{"formula": "tetragonal BeCo2MnO4", "sg": "I-42m", "xc": "ML-r2SCAN+U", "modulus of rigidity [GPa]": 47.4}
{"formula": "61.2Al2O3·34.7SiO2·4.1Y2O3 glass", "xc": "ML-r2SCAN+rVV10", "remark": "a learned potential made the glass", "energy of formation from the elements [eV/atom]": -3.19}
{"formula": "C49-TiSi2/AlGaSb2(110) Schottky contact", "xc": "ML-r2SCAN meta-GGA", "interface energy [J m⁻²]": 1.14}
{"formula": "orthorhombic Au2VSb", "sg": "Pmma", "xc": "ML-r2SCAN+rVV10", "predicted energy band gap [eV]": 0.00}